Estimates for ideal, clean interfaces

| crystal | functional | work per unit area to separate the interface into two free surfaces [J m⁻²] |
|---|---|---|
| R-3m Y2C(0001) on Fd-3m LaRh2(111) | estimated r2SCAN+rVV10 | 2 |
| hexagonal LiPd(10-10)/orthorhombic ZrTe$_5$(010) interface | estimated r2SCAN+rVV10 | 1.4 |